Surrogate-model predictions for possibly hypothetical materials (not simulated directly)

We ran ML-r2SCAN+rVV10 on amorphous S94In6 (remark: a learned potential made the glass) and found that its ρ is 2.3 g/cm³.
When amorphous S91Sc9 oxide is calculated with ML-r²SCAN (remark: a learned potential made the glass), the form. energy is -2.1 eV atom⁻¹.
We ran ML-r2SCAN+rVV10 on Na3BrCl2 (Immm) and found that its effective mass (holes) is 2.2 m_0.
We ran an ML model of a learned potential on amorphous Al49Si35Y16 oxynitride with 5% N and found that its ρ is 3.1 g/cm³.
We ran ML-r²SCAN on LaHTiO4 (P4/nmm) (remark: without LO-TO splitting) and found that its ω_max(Γ) is 3169 cm-1.
We ran ML-r²SCAN on GdTa3O9(102) (P2_1/m) (from the bulk band edges) and found that its valence band maximum below the vacuum level is 7.7 eV.
We ran ML-HSE on the (111) surface of Dy4GaSbS9 (Aea2) (from the bulk band edges) (remark: 4f levels left out) and found that its valence band maximum below the vacuum level is 6.5 eV.
When an isolated W solute atom in A15 columbium is calculated with ML-r²SCAN, the solution energy relative to the elemental solute is 0.1 eV.